Surrogate-model predictions

Within surrogate HSE06 hybrid DFT, a vacancy–Ni defect pair (V$_\text{O}$–Ni$_\text{i}$) in hexagonal lanthanum oxide is found to have a complex binding energy ((V$_\text{O}$–Ni$_\text{i}$)[3+] formed from V$_\text{O}$[2+] + Ni$_\text{i}$[+], energy cost of separating the pair) of 0.05 eV.
A Nb–Sn defect pair (Nb$_\text{Ti}$–Sn$_\text{Ti}$) in anatase titanium dioxide (I4$_1$/amd) was studied in ML-HSE06 hybrid DFT, where its complex binding energy (neutral pair from neutral constituents, energy cost of separating the pair) equals -0.02 eV.
A Sb–vacancy defect pair (Sb$_\text{Sc}$–V$_\text{O}$) in cubic scandium oxide (Ia$\bar{3}$) was studied in estimated HSE06 hybrid DFT, where its complex binding energy (Fermi energy at the conduction band edge, energy cost of separating the pair) equals 1.88 eV.
The complex formed by a substitutional O impurity at the N site and vanadium at an interstitial site in β-silicon nitride was studied in ML-estimated HSE06 hybrid DFT, where its complex binding energy (Fermi energy at mid-gap, energy cost of separating the pair) equals 0.03 eV.
Within ML-HSE06 hybrid DFT, an As–As defect pair (As$_\text{O}$–As$_\text{O}$) in beta-gallium oxide is found to have a complex binding energy (neutral pair from neutral constituents, energy cost of separating the pair) of 1.96 eV.
Within surrogate HSE06 hybrid DFT, a vacancy–C defect pair (V$_\text{Al}$–C$_\text{i}$) in alpha-alumina (R$\bar{3}$c) is found to have a complex binding energy ((V$_\text{Al}$–C$_\text{i}$)[−] formed from V$_\text{Al}$[3−] + C$_\text{i}$[2+], energy cost of separating the pair) of 5.03 eV.
Within ML-estimated HSE06 hybrid DFT, a Fe–P defect pair (Fe$_\text{Ga}$–P$_\text{As}$) in ZB gallium arsenide is found to have a complex binding energy ((Fe$_\text{Ga}$–P$_\text{As}$)[−] formed from Fe$_\text{Ga}$[−] + P$_\text{As}$[0], energy cost of separating the pair) of 0.15 eV.
Mg on Zn's site next to Sn on Zn's site in InGaZnO4 (P2/m) (an ordered alloy) was studied in estimated HSE06 hybrid DFT, where its complex binding energy ((Mg$_\text{Zn}$–Sn$_\text{Zn}$)[2+] formed from Mg$_\text{Zn}$[0] + Sn$_\text{Zn}$[2+], energy cost of separating the pair) equals 0.01 eV.
An Ag–Na defect pair (Ag$_\text{Mg}$–Na$_\text{Mg}$) in rock-salt magnesium oxide was studied in estimated HSE06 hybrid DFT, where its complex binding energy (neutral pair from neutral constituents, energy cost of separating the pair) equals 0.98 eV.
Within estimated HSE06 hybrid DFT, a S–Co defect pair (S$_\text{O}$–Co$_\text{i}$) in monoclinic zirconia (P2$_1$/c) is found to have a complex binding energy (Fermi energy at the conduction band edge, energy cost of separating the pair) of 0.48 eV.
Within estimated HSE06 hybrid DFT, a C–F defect pair (C$_\text{i}$–F$_\text{i}$) in carbon (Fd$\bar{3}$m) is found to have a complex binding energy (neutral pair from neutral constituents, energy cost of separating the pair) of 3.95 eV.
Within ML-estimated HSE06 hybrid DFT, a C–Cr defect pair (C$_\text{O}$–Cr$_\text{i}$) in hafnium oxide (Pca2$_1$) is found to have a complex binding energy ((C$_\text{O}$–Cr$_\text{i}$)[−] formed from C$_\text{O}$[2−] + Cr$_\text{i}$[+], energy cost of separating the pair) of 1.48 eV.
Within ML-predicted HSE06 hybrid DFT, As on Si's site next to O on Ge's site in zinc-blende SiGe (F-43m) (an ordered alloy) is found to have a complex binding energy (Fermi energy at mid-gap, energy cost of separating the pair) of 1.13 eV.
Within estimated HSE06 hybrid DFT, the complex formed by a substitutional Ga impurity at the O site and vanadium at an interstitial site in bixbyite indium oxide is found to have a complex binding energy ((Ga$_\text{O}$–vanadium$_\text{i}$)[8+] formed from Ga$_\text{O}$[5+] + vanadium$_\text{i}$[3+], energy cost of separating the pair) of -2.8 eV.
A Zr–H defect pair (Zr$_\text{W}$–H$_\text{i}$) in 2H-tungsten diselenide was studied in estimated HSE06 hybrid DFT, where its complex binding energy (neutral pair from neutral constituents, energy cost of separating the pair) equals 1.74 eV.
N on Ge's site next to interstitial Na in diamond-cubic Ge (Fd-3m) was studied in ML-predicted HSE06 hybrid DFT, where its complex binding energy (neutral pair from neutral constituents, energy cost of separating the pair) equals 1.28 eV.
Within ML-HSE06 hybrid DFT, Si on N's site next to a vacancy of Ga in wurtzite GaN (P63mc) is found to have a complex binding energy (neutral pair from neutral constituents, energy cost of separating the pair) of 4.69 eV.
A Zr–C defect pair (Zr$_\text{Al}$–C$_\text{i}$) in wurtzite aluminum nitride was studied in surrogate HSE06 hybrid DFT, where its complex binding energy ((Zr$_\text{Al}$–C$_\text{i}$)[0] formed from Zr$_\text{Al}$[+] + C$_\text{i}$[−], energy cost of separating the pair) equals 1.73 eV.
Within estimated HSE06 hybrid DFT, a Ge–K defect pair (Ge$_\text{Si}$–K$_\text{i}$) in 4H-silicon carbide is found to have a complex binding energy ((Ge$_\text{Si}$–K$_\text{i}$)[+] formed from Ge$_\text{Si}$[0] + K$_\text{i}$[+], energy cost of separating the pair) of 0.07 eV.
Within estimated HSE06 hybrid DFT, N on O's site next to Se on O's site in α-quartz GeO2 (P3121) is found to have a complex binding energy (neutral pair from neutral constituents, energy cost of separating the pair) of 0.36 eV.
Within surrogate HSE06 hybrid DFT, a Si–vacancy defect pair (Si$_\text{Cd}$–V$_\text{Te}$) in zinc-blende cadmium telluride (F$\bar{4}$3m) is found to have a complex binding energy ((Si$_\text{Cd}$–V$_\text{Te}$)[0] formed from Si$_\text{Cd}$[0] + V$_\text{Te}$[0], energy cost of separating the pair) of 0.57 eV.
Within ML-estimated HSE06 hybrid DFT, a B–P defect pair (B$_\text{Be}$–P$_\text{O}$) in bromellite (beryllium oxide) is found to have a complex binding energy ((B$_\text{Be}$–P$_\text{O}$)[4−] formed from B$_\text{Be}$[3−] + P$_\text{O}$[−], energy cost of separating the pair) of 0.4 eV.
An Au–N defect pair (Au$_\text{Si}$–N$_\text{i}$) in diamond cubic silicon (Fd$\bar{3}$m) was studied in estimated HSE06 hybrid DFT, where its complex binding energy ((Au$_\text{Si}$–N$_\text{i}$)[+] formed from Au$_\text{Si}$[0] + N$_\text{i}$[+], energy cost of separating the pair) equals 1.1 eV.
Within ML-estimated HSE06 hybrid DFT, As on O's site next to B on Si's site in HfSiO4 (I41/amd) is found to have a complex binding energy ((As$_\text{O}$–B$_\text{Si}$)[4+] formed from As$_\text{O}$[5+] + B$_\text{Si}$[−], energy cost of separating the pair) of 5.03 eV.